Compound & Space group & Case & Method & Result \\
\hline
Sr2NiScPO3 & P4/nmm & (001)-oriented surface & ML-r2SCAN meta-GGA & isotropic part of the surface stress tensor (positive for tension) 1.5 N/m \\
CaVCoAs2 & I-4m2 & - & ML-r2SCAN meta-GGA & daylight transmission at 10 nm thickness 35 % \\